{"formula": "indium-germanium-tellurium glass (27 at.% In, 43 at.% Ge and 30 at.% Te)", "xc": "ML-r2SCAN with HSE06's shift", "remark": "a learned potential made the glass; this method failed a lab check", "estimated Tauc gap [eV]": 0.27}
{"formula": "Fm-3m ThO2(110) on F-43m InP(100)", "xc": "ML-r2SCAN+rVV10 with HSE06 band edges", "valence offset (film less substrate) [eV]": -2.79}
{"formula": "Rb2PtCl6", "sg": "Fm-3m", "case": "Cu on Pt's site", "xc": "ML-HSE06 hybrid DFT", "remark": "further charges may be stable", "transition level above valence band (0/-1) [eV]": 1.44}
{"formula": "SrMoO4", "sg": "P2_1/c", "case": "H interstitial (H_i)", "xc": "ML-HSE06 hybrid DFT", "remark": "further charges may be stable", "transition level above valence band (0/-1) [eV]": 5.01}
{"formula": "(001)-oriented La3RuSi3 surface", "sg": "C2/m", "xc": "ML-r2SCAN meta-GGA", "work function [eV]": 2.44}
{"formula": "Ta2GeSi3", "sg": "Pmma", "xc": "ML-r2SCAN, quasi-harmonic to first order", "mean linear thermal expansion at 300 K by r2SCAN [10⁻⁶/K]": 7.5}
{"formula": "HfYIrZn", "sg": "F-43m", "xc": "ML-r2SCAN meta-GGA", "energy of formation [eV per atom]": -0.65}
{"formula": "(NO2)ClO4", "sg": "C2/c", "xc": "ML-r2SCAN+rVV10", "energy of formation [eV per atom]": -0.12}
{"formula": "NiZrO3", "sg": "R3c", "xc": "ML-r2SCAN+U and HSE06", "electronic permittivity": 4.54}
{"formula": "Zn3WO6", "sg": "P6_3/mcm", "xc": "ML-r2SCAN meta-GGA", "hole mass [m_e]": 1.92}
{"formula": "arsenic-antimony-tellurium glass (23 at.% As, 26 at.% Sb and 51 at.% Te)", "xc": "ML-r2SCAN+rVV10", "remark": "a learned potential made the glass", "density [g/cm³]": 5.69}
{"formula": "Al2Si4O11", "sg": "P-1", "case": "substitutional Cl on the O site (Cl_O)", "xc": "ML-r2SCAN+rVV10 with HSE06 band edges", "remark": "further charges may be stable", "transition level above valence band (0/-1) [eV]": 4.87}
{"formula": "LiB6N", "sg": "Amm2", "xc": "ML-HSE06 hybrid DFT", "electronic permittivity": 6.34}
{"formula": "(111)-oriented Sc2RuSn surface", "sg": "P4/mmm", "xc": "ML-r2SCAN meta-GGA", "work function [eV]": 4.00}
{"formula": "amorphous Zn51Hf38W11 oxide", "xc": "ML-r2SCAN meta-GGA", "remark": "a learned potential made the glass", "static dielectric constant": 16.6}
{"formula": "RbBiSe2", "sg": "P6_3/mmc", "xc": "ML-r2SCAN+rVV10", "energy of formation [eV per atom]": -0.90}